Surrogate-model predictions

{"formula": "polar orthorhombic HfO2", "case": "substitutional Mg on the Hf site adjacent to substitutional In on the Hf site", "xc": "estimated HSE06", "binding energy evaluated at mid-gap [eV]": -0.25}